Values estimated by a neural network for materials that may not exist.

We ran ML-r²SCAN on Nb4SnC2Sb (C2/m) and found that its formation enthalpy with spin-orbit coupling is -0.47 eV per atom.
When rhombohedral GaPd3Sb8 (R-3) is calculated with ML-r²SCAN, the cohesive energy Ec including the spin-orbit interaction is 3.20 eV per atom.
When trigonal CdBa2Te2 (P-3m1) is calculated with ML-r2SCAN+rVV10, the cell volume per atom is 41.3 Å³/atom.
We ran ML-r2SCAN+rVV10 on Ru(0001) on Li2SiO3(100) (lithium metasilicate structure) and found that its interface distance d_int is 2.36 Å.